Learned estimates of DFT results for known or invented materials:

W2AgTe2Se4 (space group P-6m2) by ML-r²SCAN+rVV10 (remark: without LO-TO splitting) -> top zone-centre optical mode 268 cm^-1
NbScS₄ (space group #31) by ML-DFT-HSE06 -> predicted bandgap energy 1.0 eV
Na₄Ba₃Ge₂N₆ (space group #12), C(N) center by ML-r²SCAN with HSE06 band edges (remark: further charges may be stable) -> (0/-1) defect level above the top of the valence band 1.4 eV
(1 1 0) CsCu₂TaSe₄ surface (space group #40) by ML-r²SCAN+rVV10 -> ionization potential (IP) 4.3 eV